Properties predicted by machine learning for known or invented materials (not simulated directly)

[ML-r2SCAN] (112) Sr2YbTaO6 surface [P21/c, no. 14]: estimated surface band gap = 0.7 eV
[ML-r2SCAN] (101) Ga2GeS surface [I-42d, no. 122]: estimated surface band gap = 0.8 eV
[ML-r2SCAN+rVV10] (11-2) Si3H6N7KO2 surface [C2/c, no. 15]: estimated surface band gap = 3.8 eV
[ML-r2SCAN+rVV10] (11-1) Ca3Ga2P4 surface [C2/c, no. 15]: estimated surface band gap = 1.3 eV